Machine-learning estimates, not calculations

Task: estimate the surrogate r2SCAN result for substitutional La on the C sublattice diffusing with a C vacancy in the -1 charge state in SiC (3C).
Answer: energy barrier for diffusion (excluding formation) 5.17 eV